Estimated by a model fitted to DFT

compound  space group  system  functional  remark  result
hexagonal BN  -  complex of C substituting for N and an extra, interstitial Cl atom  estimated HSE06  -  stabilization energy of the pair in C_N(-1) + Cl_i(+1) → C_N–Cl_i(0) 2.88 eV
2H-WS2  P63/mmc  substitutional B on the W sublattice paired with Mo on the W site  ML-estimated HSE06  shallow levels aren't counted  -2/-3 thermodynamic level (from VBM) 1.26 eV
diamond cubic Si  Fd-3m  interstitial C next to interstitial Mn  estimated HSE06  shallow levels aren't counted  0/-1 thermodynamic level (from VBM) 1.04 eV
monoclinic HfO2  P21/c  nearest-neighbor pair of a Cu atom at an interstitial site and Be in place of one Hf atom  ML-predicted HSE06  -  neutral binding energy 7.19 eV
α-quartz SiO2  -  P on the Si site beside Ba replacing a Si atom  estimated HSE06  -  binding energy (positive if they attract) (Fermi level at the valence band's top) -0.01 eV
wurtzite AlN  P63mc  indium substituting for aluminum paired with silicon on the aluminum site  surrogate HSE06  -  energy gain upon In_Al(0) + Si_Al(-1) → In_Al–Si_Al(-1) 0.47 eV
monoclinic ZrO2  -  single N atom replacing O in the first coordination shell of Ga at a site normally held by O  ML-estimated HSE06  shallow levels aren't counted  +4/+2 level relative to the VBM 2.24 eV
β-Si3N4  -  vacant Si site with S at a site normally held by N as its nearest neighbour  ML-estimated HSE06  shallow levels aren't counted  +2/+1 level relative to the VBM 0.11 eV